Estimated by a model fitted to DFT

compound  space group  case  method  remark  result
bulk 2H-WS2  -  As_W-P_W complex  ML-estimated HSE06  shallow levels aren't counted  location of ε(0/-1) above the valence band edge 0.35 eV
zircon-type ZrSiO4  -  Mg on the Zr sublattice next to Al occupying one Si site  estimated HSE06  shallow levels aren't counted  position of the -1/-2 level above the VBM 1.44 eV
α-Al2O3  -  Fe_Al-I_O pair  estimated HSE06  -  neutral-state association energy 4.61 eV
germanium  -  substitutional nitrogen on the germanium sublattice paired with a manganese atom at an interstitial site  ML-estimated HSE06  -  pair binding energy at total charge 0 1.84 eV
α-quartz SiO2  -  Ge substituting for Si paired with a Re_Si substitution  ML-estimated HSE06  -  energy released by the reaction Ge_Si(0) + Re_Si(-1) → Ge_Si–Re_Si(-1) 0.52 eV
2H-WSe2  P63/mmc  Ta atom occupying a W site next to interstitial Fe  ML-estimated HSE06  -  pair binding energy at total charge 0 0.47 eV
β-Ga2O3  -  molybdenum substituting for gallium paired with a H_i interstitial  ML-HSE06  shallow levels aren't counted  thermodynamic +2/+1 level above the valence band 2.72 eV
β-Si3N4  -  +1 state of Pt_int  surrogate r2SCAN  -  migration barrier 0.51 eV
cuprite (Cu2O)  -  Al on Cu's site next to interstitial H  ML-estimated HSE06  -  binding energy (positive if they attract) (Al_Cu(+2) + H_i(0) → Al_Cu–H_i(+2)) -0.1 eV
rutile SnO2  P42/mnm  complex of Be on the Sn site and a Ti atom occupying a Sn site  ML-estimated HSE06  shallow levels aren't counted  thermodynamic charge transition level (-1/-2) from the valence band 1.64 eV
tetragonal SrTiO3  -  1NN complex of Nb on the Sr sublattice with one Hf atom in place of a host Sr atom  ML-HSE06  -  binding energy in the neutral charge state 0.09 eV
h-BN  P63/mmc  interstitial Cu and one Si atom in place of a host B atom on neighbouring sites  estimated HSE06  shallow levels aren't counted  thermodynamic charge transition level (-1/-2) from the valence band 5.37 eV
GaP  -  -3 state of Y_Ga with a neighbouring V_Ga, zinc-blende  surrogate HSE06  -  migration barrier 2.34 eV
wurtzite AlN  -  Ga on Al's site next to Nb on Al's site  ML-estimated HSE06  -  binding energy (positive if they attract) (Ga_Al(0) + Nb_Al(-1) → Ga_Al–Nb_Al(-1)) 0.09 eV
CaF2  Fm-3m  S migration by the interstitial mechanism, fluorite-type, charge 0  estimated r2SCAN  -  migration barrier 0.62 eV
monoclinic ZrO2  -  one Cl atom in an interstitial position as a nearest neighbour of W substituting for Zr  ML-predicted HSE06  -  pair binding energy at total charge -1 0.39 eV
3C-SiC  -  complex of bismuth replacing a carbon atom and zirconium in place of one silicon atom  estimated HSE06  -  pair binding energy for a Fermi level at mid-gap 0.29 eV
ZnSe  -  Sc(Zn) diffusing via V(Zn) in the -1 charge state, zinc-blende  estimated r2SCAN  -  energy barrier for diffusion (excluding formation) 1.49 eV
rutile TiO2  -  magnesium in place of one titanium atom paired with niobium substituting for titanium  estimated HSE06  shallow levels aren't counted  transition level below conduction band (-1/-2) 0.15 eV
wurtzite BeO  -  B atom occupying a Be site next to an Y_Be substitution  ML-predicted HSE06  shallow levels aren't counted  ε(-2/-3) − E_V 8.26 eV
HfZrO4  Pc  Ca_Zr substitution paired with an O vacancy, an ordered alloy  estimated HSE06  -  charge-neutral pair binding energy 6.7 eV
monoclinic HfO2  -  tantalum replacing a hafnium atom paired with a potassium atom at an interstitial site  estimated HSE06  shallow levels aren't counted  transition level above valence band (0/-1) 5.65 eV
wurtzite GaN  -  complex of the Li interstitial and Sn at a site normally held by Ga at nearest-neighbour separation  ML-estimated HSE06  shallow levels aren't counted  +2/0 charge-state transition energy above the VBM 3.04 eV
B4 ZnO  -  complex of Cl at an O site and a Cl interstitial  surrogate HSE06  -  binding energy with the Fermi level at the valence band's top -0.62 eV
C  Fd-3m  C-site Ca with an adjacent C vacancy carrying total charge -4, diamond-cubic  ML-r2SCAN  -  long-range migration barrier 7.67 eV
ZB InP  -  O on P's site next to a vacancy of P  ML-estimated HSE06  -  binding energy (positive if they attract) (O_P(+1) + v_P(-1) → O_P–v_P(0)) 0.83 eV
CuAu-I ordered InGaAs2  P-4m2  Sc_Ga substitution beside Lu at an In site, an ordered alloy  ML-estimated HSE06  -  binding energy associated with Lu_In(0) + Sc_Ga(0) → Lu_In–Sc_Ga(0) -0.02 eV
rhombohedral LaAlO3  R-3c  Si atom occupying an Al site paired with Y in place of one La atom  estimated HSE06  shallow levels aren't counted  (+2/+1) level measured from the valence band maximum 0 eV
rutile GeO2  P42/mnm  Ca_Ge substitutional defect and substitutional Na on the Ge site side by side  ML-estimated HSE06  -  binding energy associated with Ca_Ge(0) + Na_Ge(-1) → Ca_Ge–Na_Ge(-1) 2.06 eV
MgO  Fm-3m  B on Mg's site next to interstitial Mn  ML-HSE06  -  fixed-charge binding energy for B_Mg(+1) + Mn_i(+1) → B_Mg–Mn_i(+2) 1.64 eV
diamond cubic Si  Fd-3m  Ga on Si's site next to interstitial N  surrogate HSE06  -  charge-neutral pair binding energy 1.43 eV
hexagonal La2O3  -  diffusing Br interstitials [-1]  surrogate r2SCAN  -  migration enthalpy 0.9 eV